formula, symmetry, case, method, formation enthalpy [eV]
InGa2Au3Se6, I-42m, "neutral missing Se atom (v_Se), at the Se-rich extreme", ML-r²SCANh, 1.90
Fe2CoRu, Fm-3m, "neutral missing Co atom (v_Co), at the Co-rich extreme", ML-r2SCAN, 1.87
BaSr5Ag6, Cmmm, "neutral Ag vacancy, Ag-rich", ML-r2SCAN, 0.46
Mn3Rh4Cu, Pmmm, "neutral Rh vacancy, Rh-rich", ML-r2SCAN, 1.69
ζ-FeZn13, -, "neutral missing Fe atom (v_Fe), at the Fe-rich extreme", ML-r2SCAN, 0.78
CaAu2, P6_3/mmc, "neutral missing Au atom (v_Au), at the Au-rich extreme", ML-r2SCAN, 0.88
ordered MgSe0.75S0.25, I-42m, "neutral missing Mg atom (v_Mg), at the Mg-rich extreme", ML-r²SCAN+rVV10, 5.89
YNi2Ti2N, Cmc2_1, "neutral missing Ni atom (v_Ni), at the Ni-rich extreme", ML-r2SCAN, 1.58
RbPTe3, P2_1, "neutral missing Te atom (v_Te), at the Te-rich extreme", ML-r2SCAN, 0.42
FeZn5, I4/mcm, "neutral missing Zn atom (v_Zn), at the Zn-rich extreme", ML-r2SCAN, 0.76
Na8Ru8O27, R3m, "neutral missing O atom (v_O), at the O-rich extreme", ML-r2SCAN, -0.08
SiAsSe3, R-3, "neutral missing As atom (v_As), at the As-rich extreme", ML-r²SCAN+rVV10, 1.39